Every entry in this file is a machine-learned estimate of what the listed functional would return, not a calculated or measured result. Some random noise has been added.

Within the ML-predicted HSE06 approximation, the interstitial binding energy (relative to the existing neutral cluster and a distant neutral interstitial, positive if bound) for an extra W atom between lattice sites added to the vacancy-dopant cluster S4V in Ge takes the value 1.9 eV.
What does ML-predicted HSE06 give for the binding energy (positive if they attract) (between neutral defects) of a Cu interstitial defect neighboring a substitutional Na impurity in diamond-cubic germanium (Fd-3m, no. 227)? 2.33 eV.
Next is a pair made of substitutional Mn on the Si site and the Na interstitial in zincblende Si0.5Ge0.5 (long-range-ordered alloy), where ML-predicted HSE06 puts the complex binding energy (neutral defects, isolated defects minus complex) at 1.4 eV.
The value we adopt for the ML-predicted HSE06 binding energy Eb (positive means attraction) for neutral defects of the Feᵢ–Cd_Si complex in zinc-blende SiGe (long-range-ordered alloy) is 1.68 eV.
[ML-predicted HSE06] The complex binding energy (> 0 is attractive) for neutral defects for Nbᵢ–Nᵢ in Ge is 3.0 eV.
ML-predicted HSE06 puts the association energy for neutral pair from neutral constituents (positive if bound) for Pt on Si's site next to Sc on Ge's site in zinc-blende SiGe (F-43m, an ordered alloy) at 1.5 eV.
[ML-predicted HSE06] The binding energy (positive if they attract) (between neutral defects) for the C-Y pair (CSi–YSi) in silicon is 1.5 eV.
System: the Zn2V cluster in diamond-cubic Ge (Fd-3m, cubic) with an interstitial Zr atom attached; functional: ML-predicted HSE06; interstitial detachment energy (cost of moving the added interstitial far from the cluster, all species neutral): 2.7 eV.
Property: binding energy (positive if they attract) (between neutral defects); system: Hᵢ–Sᵢ in diamond-cubic germanium; ML-predicted HSE06 value: about 0.83 eV.
The binding energy (positive if they attract) (between neutral defects) that ML-predicted HSE06 assigns to a defect pair of a substitutional gold impurity and a nickel interstitial defect in diamond cubic elemental silicon (#227) is 1.1 eV.
In the case of diamond-cubic Ge (Fd-3m) containing interstitial Na attached to a dopant-vacancy complex of composition SV, the attachment energy (one extra neutral interstitial joining a neutral cluster, positive if bound) from ML-predicted HSE06 is 2.0 eV.
Question: For silicon-site phosphorus next to nitrogen at an interstitial site in zinc-blende Si0.5Ge0.5 (compositionally ordered alloy), what is the complex binding energy for neutral pair from neutral constituents (positive if bound) in ML-predicted HSE06? Answer: 0.8 eV.
